# ML estimates for real and hypothetical materials

Calculations on the (-3 2 1) surface plane of triclinic LaTe3As [P1] with ML-r2SCAN+D4 yield an ionization potential of 4.98 eV.